Estimated by a model fitted to DFT

cubic BN, Ag substituting for B adjacent to Be at a site normally held by B / ML-HSE06 (remark: shallow levels aren't counted) / -2/-3 ionization level above the VBM: 3.66 eV
hexagonal GaN, Fe in place of one Ga atom paired with Re in place of one Ga atom / surrogate HSE06 (remark: shallow levels aren't counted) / transition level for +1/0 relative to the VBM: 2.3 eV
hafnon, HfSiO4, one In atom in place of a host Hf atom in the first coordination shell of Ti on the Hf sublattice / ML-estimated HSE06 (remark: shallow levels aren't counted) / transition level above valence band (0/-1): 0.51 eV
3C-SiC, Cu-on-Si substitution as a nearest neighbour of H at an interstitial site / estimated HSE06 (remark: shallow levels aren't counted) / ε(-1/-2) referenced to the valence band edge: 1.56 eV
bulk 2H-MoS2, As_S-Y_Mo pair / estimated HSE06 (remark: shallow levels aren't counted) / -1/-2 ionization level above the VBM: 0.86 eV
α-Al2O3, Si occupying one Al site directly beside the C interstitial / ML-estimated HSE06 (remark: shallow levels aren't counted) / E(+3/+2) − E_VBM: 2.17 eV
zinc-blende GaP, Mg_Ga substitutional defect directly beside As at a site normally held by P / surrogate HSE06 (remark: shallow levels aren't counted) / ε(0/-1) above the valence band maximum: 0.13 eV
rutile SnO2, Ga_Sn-Si_Sn complex / ML-estimated HSE06 (remark: shallow levels aren't counted) / E(0/-1) − E_VBM: 1.15 eV
m-HfO2, interstitial Be next to interstitial H / ML-HSE06 (remark: shallow levels aren't counted) / +1/-1 level relative to the VBM: 4.88 eV
zinc-blende InP in F-43m, complex of an As_In substitution and a missing In atom / ML-estimated HSE06 (remark: shallow levels aren't counted) / ε(+1/0) above the valence band maximum: 0.26 eV
zinc-blende GaAs, Cl on the As site next to Mg substituting for Ga / estimated HSE06 (remark: shallow levels aren't counted) / +1/-1 thermodynamic level (from VBM): 1.23 eV
HfZrO4 in Pc, interstitial Fe next to interstitial Mn, an ordered alloy / surrogate HSE06 (remark: shallow levels aren't counted) / +7/+6 level relative to the VBM: 1.18 eV